Estimates, from a fitted model

The ML-estimated electron effective mass of SrZr4N6 is on the order of 0.73 m₀.